Surrogate-model predictions

Task: estimate the estimated HSE06 result for As on Hf's site next to C on O's site in monoclinic HfO2 in P21/c.
Answer: binding energy (positive if they attract) (between neutral defects) 3.18 eV

Task: estimate the ML-predicted HSE06 result for Fe on In's site next to interstitial Na in bixbyite In2O3 in Ia-3.
Answer: binding energy (positive if they attract) (Fermi level at the host's own trapped hole's level) -0.2 eV